ML estimates (not simulated directly):

- CuAu(101) on top of Zr-ended orthorhombic perovskite-structured SrZrO3(101): ML-r2SCAN+rVV10 with HSE06 band edges E_c − E_F at the interface 2.29 eV
- film of Re3Hf on amorphous SiO2: ML-r2SCAN (remark: a learned potential made the glass) unrelaxed work of separation 2.36 J m-2